Surrogate-model predictions

estimated r²SCAN+rVV10 gives molybdenum monoboride (001) [I41/amd] grown on titanium nitride (100) [Fm-3m] a work of separation of 3.51 J/m². estimated r²SCAN+rVV10 gives ruthenium (10-11) [P63/mmc] grown on Sr2Sn (101) [Pnma] (remark: this method failed a lab check: work of separation) a work of separation of 2.5 J/m². estimated r²SCAN+rVV10 predicts that Pnma PtSi(100) on Im-3m W(100) has a work of separation of 4.8 J/m². estimated r²SCAN+rVV10 predicts that V3Sb (110) [Pm-3n] grown on LaZn5 (0001) [P6/mmm] has a work of separation of 3.78 J/m². estimated r²SCAN+rVV10 predicts that Fm-3m Ag(110) on Pnma CsPbBr3(010) (remark: this method failed a lab check: work of separation) has a work of separation of 0.71 J/m². estimated r²SCAN+rVV10 predicts that rubidium bromide (110) [Fm-3m] grown on CuBS2 (101) [I-42d] has a work of separation of 0.46 J/m². estimated r²SCAN+rVV10 gives tantalum ditelluride (20-1) [C2/m] grown on AgScSe2 (10-10) [P-3m1] (remark: this method failed a lab check: work of separation) a work of separation of 0.34 J/m². estimated r²SCAN+rVV10 predicts that Fm-3m SrO(100) on R-3m Bi2Te2Se(0001) has a work of separation of 0.36 J/m². estimated r²SCAN+rVV10 predicts that molybdenum monocarbide (10-10) [P-6m2] grown on antimony selenide (100) [Pnma] (remark: this method failed a lab check: work of separation) has a work of separation of 1.03 J/m². estimated r²SCAN+rVV10 predicts that lead (001) in contact with yttrium monosilicide (111) (remark: this method has passed no lab check, and failed one on pairs that react) has a work of separation of 1.15 J/m². estimated r²SCAN+rVV10 gives lanthanum (0001) [P63/mmc] grown on magnesium iodide (0001) [P-3m1] (remark: this method failed a lab check: work of separation) a work of separation of 0.33 J/m². estimated r²SCAN+rVV10 predicts that ZrNi3 (10-11) [P63/mmc] grown on TiGa3 (112) [I4/mmm] has a work of separation of 3.86 J/m². estimated r²SCAN+rVV10 gives Sr2ZnN2 (001) [I4/mmm] grown on calcium telluride (100) [Fm-3m] a work of separation of 0.54 J/m². estimated r²SCAN+rVV10 gives Pm-3m VRh3(100) on Pnma SrH2(100) (remark: this method failed a lab check: work of separation) a work of separation of 2.16 J/m². estimated r²SCAN+rVV10 predicts that TmAu (110) [Pm-3m] grown on tantalum nitride (10-11) [P-62m] has a work of separation of 2.77 J/m². estimated r²SCAN+rVV10 gives radium (110) [Im-3m] grown on tungsten (100) [Pm-3n] a work of separation of 1.95 J/m². estimated r²SCAN+rVV10 predicts that Fd-3m ScNi2(110) on P42/mnm MgSb2O6(100) (remark: this method failed a lab check: work of separation) has a work of separation of 3.96 J/m². estimated r²SCAN+rVV10 predicts that manganese(II) fluoride (110) [P42/mnm] grown on cadmium selenide (10-10) [P63mc] has a work of separation of 0.57 J/m². estimated r²SCAN+rVV10 gives CoPt (001) [P4/mmm] grown on chromium dioxide (101) [P42/mnm] a work of separation of 3.13 J/m². estimated r²SCAN+rVV10 gives dimolybdenum carbide (101) [Pbcn] grown on platinum manganese (110) [P4/mmm] a work of separation of 3.65 J/m². estimated r²SCAN+rVV10 gives tantalum monoboride (001) [Cmcm] grown on palladium monotelluride (10-11) [P63/mmc] a work of separation of 2.85 J/m². estimated r²SCAN+rVV10 predicts that calcium (111) in contact with B-ended dimolybdenum boride (001) (remark: this method has passed no lab check, and failed one on pairs that react) has a work of separation of 2.41 J/m². estimated r²SCAN+rVV10 predicts that Im-3m W(111) on I4/mmm NbPd3(101) has a work of separation of 5.58 J/m². estimated r²SCAN+rVV10 gives Ba5Nb4O15 (0001) [P-3m1] grown on magnesium orthogermanate (111) [Fd-3m] a work of separation of 1.96 J/m².